At the ML-DFT (r2SCAN) level, Ge2TcO6(010) surface (space group Pnnm) shows an ionization energy of 7.20 eV.
According to ML-hybrid DFT (HSE06), NiTlCl3 (space group P63/mmc) has an electronic permittivity of 3.82.
At the ML-HSE06 with spin–orbit coupling level, In0.375Ga0.625P/GaAs0.625Sb0.375 on Ge(110) (remark: this method failed a lab check) shows a hole barrier from the first layer into the second of -1.02 eV.
At the ML-r2SCAN+rVV10 level, a-HfO2–PbO–ZrO2–Bi2O3 (47.6 mol% HfO2, 23.3 mol% PbO, 23.3 mol% ZrO2, 5.8 mol% Bi2O3) (remark: a learned potential made the glass) shows a formation energy of -3.05 eV/atom.
According to ML-RPBE, Rh3Ag7Cu15Hf4Sm3(011) surface (space group P1) has an adsorption energy of C by RPBE of 2.48 eV.
At the ML-r2SCAN+rVV10 level, bilayer SbAsO4 (remark: this method failed a lab check) shows a work of separation of 0.436 J/m².
At the ML-DFT (r2SCAN) level, Pd3Pb2Te (space group Cmcm) shows a formation energy of -0.35 eV/atom.
At the ML-r2SCAN on a learned potential's paths level, Y migration by the vacancy mechanism in Y8Sn5Sb (space group I-4) (path: the easiest) shows a migration barrier of 1.00 eV.
At the ML-DFT (r2SCAN) level, a-Si0.9Sr0.1O1.24N0.44 (remark: a learned potential made the glass) shows a predicted gap with tail states of 3.56 eV.
According to ML-DFT (r2SCAN), Al9Pd2Sr(110) surface (space group I41/amd) has a surface energy of 0.97 J/m2.
At the ML-r2SCAN+rVV10 level, 1L WS2/Cd(0001) shows a unrelaxed work of separation of 0.44 J/m².
According to ML-DFT (r2SCAN), LiK2CsGe2O6 (space group P-1) has a formation energy of -1.98 eV/atom.
At the ML-r2SCAN+rVV10 level, 1L ZrSe2/TaSe2 shows a unrelaxed work of separation of 0.26 J/m².
According to ML-DFT (r2SCAN), Al2Zn4Ca3(20-3) surface (space group C2/m) has a surface energy of 0.88 J/m2.
At the ML-PBEsol with spin–orbit coupling level, PbAl5Ba5 (space group P-6m2) shows a phonon-limited resistivity at 300 K of 85 μΩ cm.
According to ML-DFT (r2SCAN), Rh12Zr2Y9Ca3O37 (space group Pm) has a plasma frequency of 1.01 eV.